Surrogate-model predictions

Q: What does ML-HSE06 give for a B substitutional on Zr paired with a Cd substitutional on Zr in HZO (HfZrO4) [#7] (chemically ordered alloy) (remark: shallow levels aren't counted)?
A: The transition level ε(+/0) measured from the VBM is 0.88 eV.

Q: What does ML-HSE06 give for a vacancy of Ge next to interstitial Cu in zinc-blende SiGe [F-43m] (an ordered alloy)?
A: The pair binding energy for V_Ge′′ + Cu_i^{•} ⇌ (V_Ge–Cu_i)′ (positive means attraction) is 2.17 eV.

Task: estimate the estimated HSE06 result for a Lu substitutional on Al paired with a Zn substitutional on Al in alpha-alumina (remark: shallow levels aren't counted).
Answer: transition level ε(2+/+) measured from the VBM 0.09 eV

Q: What does estimated HSE06 give for a B substitutional on Si paired with the Be interstitial in beta-silicon nitride [#176]?
A: The pair binding energy for Fermi level at the valence band maximum (positive means attraction) is 1.61 eV.

Q: What does ML-estimated HSE06 give for a C substitutional on Al paired with a W substitutional on Al in rhombohedral lanthanum aluminate [#167] (remark: shallow levels aren't counted)?
A: The transition level ε(2−/3−) measured from the VBM is 5.19 eV.

Task: estimate the surrogate HSE06 result for B on Hf's site next to Y on Hf's site in monoclinic HfO2 [P21/c].
Answer: pair binding energy for B_Hf′′ + Y_Hf′ ⇌ (B_Hf–Y_Hf)′′′ (positive means attraction) -0.09 eV

Q: What does ML-estimated HSE06 give for Ti on Zr's site next to interstitial Ni in monoclinic ZrO2 [P21/c]?
A: The pair binding energy for neutral pair from neutral constituents (positive means attraction) is 0.53 eV.

Task: estimate the ML-predicted HSE06 result for an As substitutional on O paired with a La substitutional on Zn in wurtzite zinc oxide.
Answer: pair binding energy for As_O′ + La_Zn^{•} ⇌ (As_O–La_Zn)^{×} (positive means attraction) 0.56 eV